Approximate values from a learned model for known or invented materials (not simulated directly):

ML-r²SCAN run on Sr2Ta2Mn3CoBiO14 in I4/m finished: r2SCAN-BTE orientationally averaged lattice thermal conductivity at room temperature in the isotopically pure limit = 2.1 W m-1 K-1
ML-r²SCAN run on As2 Mo1 Rb2 Se10 in #7 finished: r2SCAN-BTE orientationally averaged lattice thermal conductivity at room temperature in the isotopically pure limit = 0.27 W m-1 K-1
ML-r²SCAN+rVV10 run on Br2O5 (dibromine pentoxide) in #14, T = 300 K finished: isotope-pure lattice thermal conductivity (LTC) = 1.1 W m-1 K-1
ML-r²SCAN run on In3WN5 in P21, temperature: 300 finished: r2SCAN-BTE orientationally averaged lattice thermal conductivity at room temperature in the isotopically pure limit = 14 W m-1 K-1
ML-r²SCAN run on Be1 Li2 O2 in #14, T = 300 K finished: isotope-pure lattice thermal conductivity (LTC) = 9 W m-1 K-1
ML-r²SCAN run on Ag1 Al5 Te8 in #111, T = 300 K finished: isotope-pure lattice thermal conductivity (LTC) = 2.7 W m-1 K-1
ML-r²SCAN run on As8 Ge3 Sn3 in #215, T = 300 K finished: isotope-pure lattice thermal conductivity (LTC) = 8 W m-1 K-1
ML-r²SCAN+rVV10 run on Cs10 K1 La6 Pu3 Te19 in #12, temperature: 300 finished: r2SCAN-BTE orientationally averaged lattice thermal conductivity at room temperature in the isotopically pure limit = 0.9 W m-1 K-1